# A fitted model's guesses for materials that may not exist

A V_S center in NaCrSeS (space group C2) (under the most favorable growth conditions for the defect) was studied in ML-r2SCAN+rVV10 with HSE06 band edges (remark: further charges may be stable), where its formation energy with Fermi level in mid gap equals 1.53 eV. A Na_i center in Sc2Se3 (space group Fddd) was studied in an ML model of the study of a defect (r2SCAN, against HSE06's band edges) (remark: further charges may be stable), where its defect's formation energy in mid-gap, under the growth that favours it equals -0.41 eV. A Nd_La center in LaYO2(O2) (space group Cm) was studied in an ML model of the study of a defect (r2SCAN, against HSE06's band edges, with one trapped carrier's self-interaction removed) (remark: further charges may be stable), where its defect's formation energy in mid-gap, under the growth that favours it equals -0.23 eV. Pd on Se's site in BaDyAuSe3 (space group Cmcm) was studied in an ML model of the study of a defect (r2SCAN+rVV10, against HSE06's band edges) (remark: further charges may be stable), where its defect's formation energy in mid-gap, under the growth that favours it equals 2.31 eV. Within ML-r2SCAN with HSE06 band edges, an Ir_Cd center in CuCdGaS3 (space group Cm) (under the most favorable growth conditions for the defect) (remark: further charges may be stable) is found to have a formation energy with Fermi level in mid gap of 1.87 eV. A Ba_Nb center in Nb2O5 (space group C2/c) (under the most favorable growth conditions for the defect) was studied in ML-r2SCAN with HSE06 band edges (remark: further charges may be stable), where its formation energy with Fermi level in mid gap equals 5.00 eV. Within ML-r2SCAN with HSE06 band edges, a Cu_Ca center in Ca3AlP3 (space group Pnma) (under the most favorable growth conditions for the defect) (remark: further charges may be stable) is found to have a formation energy with Fermi level in mid gap of 1.42 eV. Within ML-r2SCAN+rVV10 with HSE06 band edges, an As_Pb center in Mg2PbAs2 (space group P63/mmc) (under the most favorable growth conditions for the defect) (remark: further charges may be stable) is found to have a formation energy with Fermi level in mid gap of 1.32 eV. Within ML-r2SCAN+rVV10 with HSE06 band edges, Ge on P's site in CdSbP (space group C2) (in the growth that favours it most) (remark: further charges may be stable) is found to have a formation energy with Fermi level in mid gap of 0.77 eV. Within ML-r2SCAN+rVV10 with HSE06 band edges, Mn vacancy in Zn3MnSe4 (space group P-43m) (in the growth that favours it most) (remark: further charges may be stable) is found to have a formation energy with Fermi level in mid gap of 0.89 eV. A Cl_O center in Mg9Mn9GeTe6O13 (space group R-3) was studied in an ML model of the study of a defect (r2SCAN+rVV10, against HSE06's band edges, with one trapped carrier's self-interaction removed) (remark: further charges may be stable), where its defect's formation energy in mid-gap, under the growth that favours it equals 2.03 eV. Within an ML model of the study of a defect (r2SCAN+rVV10, against HSE06's band edges), an O_Sb center in ZnInSbTe (space group R3m) (remark: further charges may be stable) is found to have a defect's formation energy in mid-gap, under the growth that favours it of 2.09 eV. Within ML-r2SCAN with HSE06 band edges, a F_O center in ordered Sn0.875Ge0.125O2 (space group Immm) (under the most favorable growth conditions for the defect) (remark: further charges may be stable) is found to have a formation energy with Fermi level in mid gap of -1.08 eV. Within ML-r2SCAN with HSE06 band edges, N on O's site in Ca5Ge3O11 (space group P-1) (in the growth that favours it most) (remark: further charges may be stable) is found to have a formation energy with Fermi level in mid gap of 2.05 eV. A N_Se center in LaCuOSe (space group P4/nmm) (under the most favorable growth conditions for the defect) was studied in ML-r2SCAN with HSE06 band edges (remark: further charges may be stable), where its formation energy with Fermi level in mid gap equals 3.39 eV. An In_Si center in SiSe2 (space group Ibam) was studied in an ML model of the study of a defect (r2SCAN+rVV10, against HSE06's band edges) (remark: further charges may be stable), where its defect's formation energy in mid-gap, under the growth that favours it equals 0.65 eV. An O_i center in C15H18O2S (space group P21) (under the most favorable growth conditions for the defect) was studied in ML-r2SCAN with HSE06 band edges (remark: further charges may be stable), where its formation energy with Fermi level in mid gap equals 1.63 eV. A V_O center in AlNbO4 (space group I41md) (under the most favorable growth conditions for the defect) was studied in ML-r2SCAN with HSE06 band edges (remark: further charges may be stable), where its formation energy with Fermi level in mid gap equals -0.64 eV. Within ML-r2SCAN+rVV10 with HSE06 band edges, interstitial H in YCuTe2 (space group P3m1) (in the growth that favours it most) (remark: further charges may be stable) is found to have a formation energy with Fermi level in mid gap of 1.39 eV. A Ge_As center in SrLaAsSe (space group R3m) (under the most favorable growth conditions for the defect) was studied in ML-r2SCAN+rVV10 with HSE06 band edges (remark: further charges may be stable), where its formation energy with Fermi level in mid gap equals 0.86 eV. A Se_S center in BS (space group R-3m) (under the most favorable growth conditions for the defect) was studied in ML-r2SCAN+rVV10 with HSE06 band edges (remark: further charges may be stable), where its formation energy with Fermi level in mid gap equals 0.17 eV. A F_Se center in ordered CuBSe0.5S1.5 (space group C2) (under the most favorable growth conditions for the defect) was studied in ML-r2SCAN with HSE06 band edges (remark: further charges may be stable), where its formation energy with Fermi level in mid gap equals 1.98 eV. Within ML-r2SCAN with HSE06 band edges, a F_Ge center in AgGeF3 (space group Pnma) (under the most favorable growth conditions for the defect) (remark: further charges may be stable) is found to have a formation energy with Fermi level in mid gap of 0.65 eV. P on S's site in BaS3 (space group P-421m) (in the growth that favours it most) was studied in ML-r2SCAN+rVV10 with HSE06 band edges (remark: further charges may be stable), where its formation energy with Fermi level in mid gap equals 1.83 eV.